A fitted model's guesses for known or invented materials

Q: What does ML-r2SCAN+rVV10 give for amorphous 51.6GeO2-28.4PbO-14.7HfO2-5.3Bi2O3 (mol%) (remark: a learned potential made the glass)?
A: The density is 6.53 g cm⁻³.

Q: What does ML-r2SCAN+rVV10 give for Hf$_{0.73}$Nb$_{0.27}$ metallic glass (remark: a learned potential made the glass)?
A: The density is 12.25 g cm⁻³.

Task: estimate the ML-r2SCAN+rVV10 result for amorphous silicon boron oxynitride (Si$_{0.63}$B$_{0.37}$O$_{0.511}$N$_{0.87}$) (remark: a learned potential made the glass).
Answer: density 2.53 g cm⁻³

Q: What does ML-r2SCAN give for Mo$_{0.68}$Ti$_{0.26}$Ni$_{0.06}$ metallic glass (remark: a learned potential made the glass)?
A: The density is 8.51 g cm⁻³.

Q: What does ML-r2SCAN+rVV10 give for amorphous Y57Hf31Ti12 oxide (remark: a learned potential made the glass)?
A: The density is 6.45 g cm⁻³.

Task: estimate the ML-r2SCAN+rVV10 result for a-Sn$_{0.67}$Ga$_{0.19}$Si$_{0.14}$O$_{1.91}$ (remark: a learned potential made the glass).
Answer: density 5.78 g cm⁻³

Task: estimate the ML-r2SCAN+rVV10 result for a-La$_{0.54}$Al$_{0.25}$Hf$_{0.21}$O$_{1.6}$ (remark: a learned potential made the glass).
Answer: density 6.31 g cm⁻³

Task: estimate the ML-r2SCAN result for amorphous Fe54Nb21Si15P10 (remark: a learned potential made the glass).
Answer: density 7.19 g cm⁻³

Task: estimate the ML-r2SCAN+rVV10 result for amorphous gallium indium oxide (Ga$_{0.52}$In$_{0.48}$O$_{1.5}$) (remark: a learned potential made the glass).
Answer: density 6.10 g cm⁻³

Task: estimate the ML-r2SCAN+rVV10 result for amorphous 76.4SnO2-12.4Na2O-11.2TiO2 (mol%) (remark: a learned potential made the glass).
Answer: density 5.68 g cm⁻³

Task: estimate the ML-r2SCAN+rVV10 result for amorphous La53Hf33Mg14 oxynitride with 66% N (remark: a learned potential made the glass).
Answer: density 7.07 g cm⁻³

Q: What does ML-r2SCAN+rVV10 give for a-Sn$_{0.78}$Mg$_{0.22}$O$_{x}$ (remark: a learned potential made the glass)?
A: The density is 6.06 g cm⁻³.

Q: What does ML-r2SCAN+rVV10 give for amorphous Ba57Zr28P15 oxide (remark: a learned potential made the glass)?
A: The density is 5.03 g cm⁻³.

Q: What does ML-r2SCAN+rVV10 give for amorphous P oxynitride with 19% N (remark: a learned potential made the glass)?
A: The density is 2.61 g cm⁻³.

Q: What does ML-r2SCAN+rVV10 give for amorphous As32Ge16Te46Se6 (remark: a learned potential made the glass)?
A: The density is 5.17 g cm⁻³.

Q: What does ML-r2SCAN+rVV10 give for a-Zn$_{0.77}$Sn$_{0.15}$Ga$_{0.08}$O$_{x}$ (remark: a learned potential made the glass)?
A: The density is 5.79 g cm⁻³.

Task: estimate the ML-r2SCAN+rVV10 result for a-Ti$_{0.44}$La$_{0.3}$Y$_{0.26}$O$_{1.72}$ (remark: a learned potential made the glass).
Answer: density 5.11 g cm⁻³

Task: estimate the ML-r2SCAN+rVV10 result for a-Ta$_{0.45}$Si$_{0.28}$Ga$_{0.27}$O$_{2.09}$ (remark: a learned potential made the glass).
Answer: density 5.39 g cm⁻³

Task: estimate the ML-r2SCAN+rVV10 result for a-Se$_{0.72}$Te$_{0.14}$As$_{0.11}$S$_{0.03}$ (remark: a learned potential made the glass).
Answer: density 4.48 g cm⁻³

Task: estimate the ML-r2SCAN+rVV10 result for a-Se$_{0.8}$In$_{0.11}$S$_{0.09}$ (remark: a learned potential made the glass).
Answer: density 4.41 g cm⁻³

Q: What does ML-r2SCAN+rVV10 give for a-Se$_{0.33}$S$_{0.25}$Te$_{0.22}$Ge$_{0.2}$ (remark: a learned potential made the glass)?
A: The density is 4.10 g cm⁻³.

Task: estimate the ML-r2SCAN+rVV10 result for a-La$_{0.77}$Si$_{0.23}$O$_{x}$ (remark: a learned potential made the glass).
Answer: density 5.65 g cm⁻³

Q: What does ML-r2SCAN+rVV10 give for amorphous Zr44Hf26La17Ti13 oxide (remark: a learned potential made the glass)?
A: The density is 6.48 g cm⁻³.

Task: estimate the ML-r2SCAN+rVV10 result for a-Se$_{0.48}$Zn$_{0.33}$Ag$_{0.19}$ (remark: a learned potential made the glass).
Answer: density 5.84 g cm⁻³

Q: What does ML-r2SCAN+rVV10 give for amorphous In68Ca19Hf13 oxide (remark: a learned potential made the glass)?
A: The density is 6.57 g cm⁻³.

Q: What does ML-r2SCAN+rVV10 give for amorphous Pb75Mo25 oxide (remark: a learned potential made the glass)?
A: The density is 7.52 g cm⁻³.

Q: What does ML-r2SCAN+rVV10 give for a-Y$_{0.77}$Li$_{0.23}$O$_{x}$ (remark: a learned potential made the glass)?
A: The density is 4.72 g cm⁻³.

Q: What does ML-r2SCAN+rVV10 give for a-Nb$_{0.88}$Al$_{0.12}$O$_{x}$ (remark: a learned potential made the glass)?
A: The density is 4.06 g cm⁻³.

Q: What does ML-r2SCAN+rVV10 give for amorphous barium silicon boron oxynitride (Ba$_{0.5}$Si$_{0.41}$B$_{0.09}$O$_{1.189}$N$_{0.178}$) (remark: a learned potential made the glass)?
A: The density is 4.34 g cm⁻³.

Task: estimate the ML-r2SCAN+rVV10 result for a-Se$_{0.66}$Sb$_{0.17}$Si$_{0.17}$ (remark: a learned potential made the glass).
Answer: density 4.16 g cm⁻³

Q: What does ML-r2SCAN+rVV10 give for a-Ca$_{0.54}$Si$_{0.46}$O$_{1.46}$ (remark: a learned potential made the glass)?
A: The density is 2.84 g cm⁻³.

Task: estimate the ML-r2SCAN result for Fe$_{0.76}$Ta$_{0.15}$Zr$_{0.09}$ metallic glass (remark: a learned potential made the glass).
Answer: density 9.43 g cm⁻³